Estimates from a network trained on simulations for materials that may not exist (not first-principles results)

Ir2SrP2(0001) (P3221) by ML-r2SCAN+rVV10 -> surface energy 1.64 J/m²
ReAlTa2(331) (Fm-3m) by ML-r²SCAN -> surface energy 2.37 J/m²
Sr6N2Se3(12-32) (R-3c) by ML-r²SCAN -> surface energy 0.68 J/m²
Ga2Ca3O6(010) (Cmc21) by ML-r²SCAN -> surface energy 1.09 J/m²
Zr2PaAs(130) (P42/n) by ML-r²SCAN -> surface energy 1.59 J/m²
GaCd2SbSe2(510) (Cmc21) by ML-r2SCAN+rVV10 -> surface energy 0.48 J/m²
Ga2Ni2Mg(001) (P21/m) by ML-r²SCAN -> surface energy 1.28 J/m²
CdMgHo(10-10) (P-62m) by ML-r²SCAN -> surface energy 1.13 J/m²